Estimates from a network trained on simulations for known or invented materials (not simulated directly)

Crystal & Method & Mass density (ρ) [g/cm^3] \\
\hline
a-Si-Al-Ta-O-N (cation ratio Si:Al:Ta = 69:17:14, N/(N+O) = 0.13) & an ML model of a learned potential & 3.2 \\
a-Ga–As–Se (12 at.% Ga, 19 at.% As and 69 at.% Se) & an ML model of a learned potential & 4.4 \\
amorphous Si67Sr21Y12 oxynitride with 5% N & an ML model of a learned potential & 3.2 \\
amorphous As8Si17Se75 & an ML model of a learned potential & 3.6 \\